Neural-network predictions for real and hypothetical materials (not calculations).

With ML-r²SCAN+rVV10 with HSE06 band edges, we obtain for C2/c SrGeO3(10-1) on C2/m AlNbO4(20-1) a valence band offset of SrGeO3 with respect to AlNbO4 of -1.08 eV.
With ML-r²SCAN+rVV10 with HSE06 band edges, we obtain for F-43m CuCl(110) on Pn-3m Cu2O(110) a valence band offset of CuCl with respect to Cu2O of -0.17 eV.
Calculations on orthorhombic SrH2(100)/rhombohedral TeO3(01-12) with ML-r²SCAN+rVV10 with HSE06 band edges yield a valence band offset of SrH2 with respect to TeO3 of 1.93 eV.
Calculations on SiO2(100) [I-42d]/cubic BeSe(110) with ML-r²SCAN+rVV10 with HSE06 band edges yield a valence band offset of SiO2 with respect to BeSe of -3.31 eV.
With ML-r²SCAN+rVV10 with HSE06 band edges, we obtain for cubic SrS(100)/cubic KBr(100) a valence band offset of SrS with respect to KBr of 1.66 eV.
With ML-r²SCAN+rVV10 with HSE06 band edges, we obtain for orthorhombic Ag2GeS3(100)/cubic Si(100) a valence band offset of Ag2GeS3 with respect to Si of -0.45 eV.
Calculations on hexagonal Li3P(0001)/monoclinic LaNbO4(22-1) with ML-r²SCAN+rVV10 with HSE06 band edges yield a valence band offset of Li3P with respect to LaNbO4 of 3.81 eV.
With ML-r²SCAN+rVV10 with HSE06 band edges, we obtain for rhombohedral KLaO2(10-14)/cubic CdS(110) a valence band offset of KLaO2 with respect to CdS of -0.24 eV.
Calculations on tetragonal MgF2(101)/orthorhombic Ag3PSe4(010) with ML-r²SCAN+rVV10 with HSE06 band edges yield a valence band offset of MgF2 with respect to Ag3PSe4 of -4.75 eV.
Calculations on cubic ScN(100)/tetragonal RbAgO(110) with ML-r²SCAN+rVV10 with HSE06 band edges yield a valence band offset of ScN with respect to RbAgO of 2.20 eV.
With ML-r²SCAN+rVV10 with HSE06 band edges, we obtain for orthorhombic InPO4(011)/rhombohedral BaSnF6(10-10) a valence band offset of InPO4 with respect to BaSnF6 of 2.85 eV.
With ML-r²SCAN+rVV10 with HSE06 band edges, we obtain for P213 OsSi(110) on F-43m InAs(110) a valence band offset of OsSi with respect to InAs of 0.80 eV.
With ML-r²SCAN+rVV10 with HSE06 band edges, we obtain for cubic NaCl(100)/tetragonal K2PtCl4(001) a valence band offset of NaCl with respect to K2PtCl4 of -2.10 eV.
Calculations on orthorhombic InBr(010)/tetragonal Li2CN2(100) with ML-r²SCAN+rVV10 with HSE06 band edges yield a valence band offset of InBr with respect to Li2CN2 of 1.37 eV.
Calculations on cubic CuI(100)/orthorhombic OsSb2(010) with ML-r²SCAN+rVV10 with HSE06 band edges yield a valence band offset of CuI with respect to OsSb2 of 0.08 eV.
With ML-r²SCAN+rVV10 with HSE06 band edges, we obtain for Pa-3 PtP2(100) on Fm-3m LuN(100) a valence band offset of PtP2 with respect to LuN of 0.13 eV.
Calculations on tetragonal Ba4Sb2O(001)/cubic Bi12GeO20(100) with ML-r²SCAN+rVV10 with HSE06 band edges yield a valence band offset of Ba4Sb2O with respect to Bi12GeO20 of 2.73 eV.
With ML-r²SCAN+rVV10 with HSE06 band edges, we obtain for rhombohedral Sr3P2O8(0001)/orthorhombic Ba2ZnSb2(010) a valence band offset of Sr3P2O8 with respect to Ba2ZnSb2 of -4.23 eV.
Calculations on trigonal MgBr2(0001)/orthorhombic LaGaO3(001) with ML-r²SCAN+rVV10 with HSE06 band edges yield a valence band offset of MgBr2 with respect to LaGaO3 of -0.93 eV.
With ML-r²SCAN+rVV10 with HSE06 band edges, we obtain for hexagonal MoSe2(0001)/orthorhombic BaI2(001) a valence band offset of MoSe2 with respect to BaI2 of 0.34 eV.
With ML-r²SCAN+rVV10 with HSE06 band edges, we obtain for cubic InAs(100)/rhombohedral Ba3As2O8(0001) a valence band offset of InAs with respect to Ba3As2O8 of 3.52 eV.
With ML-r²SCAN+rVV10 with HSE06 band edges, we obtain for cubic GaP(110)/tetragonal CuGaSe2(101), lattice match 2 a valence band offset of GaP with respect to CuGaSe2 of -0.17 eV.
With ML-r²SCAN+rVV10 with HSE06 band edges, we obtain for hexagonal LaSeF(0001)/rhombohedral MoS2(0001) a valence band offset of LaSeF with respect to MoS2 of 0.72 eV.
Calculations on orthorhombic Zn2SnO4(010) [spinel (110)]/rhombohedral MoS2(0001) with ML-r²SCAN+rVV10 with HSE06 band edges yield a valence band offset of Zn2SnO4 with respect to MoS2 of -0.67 eV.